formula  space group  case  theory  remark  result
cubic Sc₃YO₆  Ia3̄, cubic  Au_Sc  an ML model of the study of a defect (r²SCAN, against HSE06's band edges)  further charges may be stable  defect formation energy for a midgap Fermi level, minimized over the allowed atomic chemical potentials 2.2 eV
cubic AgCu₄P₃O₁₂  P4̄3m, cubic  -  ML-hybrid DFT (HSE06)  -  high-frequency dielectric constant 3.5
a-MgO-SiO₂ (molar ratio 77:23)  -  -  ML-r²SCAN+rVV10  a learned potential made the glass  E-modulus 117 GPa
triclinic Cr₄TiHfO₁₆  P1̄, triclinic  -  ML-r²SCAN+rVV10  -  formation energy -2.2 eV per atom